Estimates, from a fitted model

# ML-estimated φ [eV]
Cs0.9K0.1, 2.00
PbBi1.7Sb0.3Te4, 5.10
CoH4C3SBrN3, 4.91
Nd0.98Tb0.02Tl3, 3.74
cubic TiGe (Fm-3m), 4.23
Ti3NiPd, 4.24
CdPSN, 4.99
SnS0.93Te0.07, 4.60
KTb2Cd4P5, 3.92
GePbS2, 4.67
Eu4Cd3, 2.93
OsSe0.05O1.95, 5.50
SrP6, 4.25
LaSe3, 4.77
Hf0.6W0.4Se2, 5.12
BaAl2S4, 4.83